Estimates, from a fitted model

For each compound: ML-estimated thermal conductivity [W/(cm K)]; ML-estimated formation enthalpy per atom [eV/atom]
C$_2$Se$_2$NBr = 0.0241 0.43
Zr$_2$S$_2$P = 0.126 -1.72
Tl3NdAs2Se8 = 0.00397 -0.55
Sr$_4$YbB$_3$O$_{10}$ = 0.0258 -3.27
La3Al5O12 = 0.068 -3.62
Lu$_2$Pb$_6$W$_3$O$_{18}$ = 0.0106 -2.15
Ba$_2$NiSeO$_6$ = 0.0248 -2.08
Fe$_{0.44}$Yb$_{1.56}$Ge$_2$O$_7$ = 0.0370 -2.62